compound  symmetry  method  modulus of rigidity [GPa]
CaLa2MgN  P4/mmm, #123  ML-r²SCAN+rVV10  35
Bi4La5Te  Immm, #71  ML-r²SCAN+rVV10  31